Values estimated by a neural network for known or invented materials

Crystal & Symmetry & Method & Electron effective mass m* [m_0] \\
\hline
C$_{16}$H$_{12}$Br$_{2}$O$_{4}$ & P$\bar{1}$ & ML-r2SCAN+rVV10 & 5.2 \\